| Crystal | Space group | Case | Functional | Remark | Result |
|---|---|---|---|---|---|
| P21 Te2O5(10-1)/P63/mmc WSe2(0001) heterostructure | - | - | ML-r2SCAN+rVV10 with HSE06 band edges | - | valence band discontinuity ΔEv (positive if higher in Te2O5) -2.82 eV |
| bilayer LuI3 | - | - | ML-r2SCAN+rVV10 | this method failed a lab check | work of adhesion 0.185 J m-2 |
| GeSnSr4 | I-4 | - | ML-r2SCAN meta-GGA | without LO-TO splitting | ω_max(Γ) 148 cm^-1 |
| magnesium lanthanum nitride MgLaN2 | Pna21, No. 33 | calculated at 300 K | ML-r2SCAN meta-GGA | - | κL (isotopically pure) 5.3 W m-1 K-1 |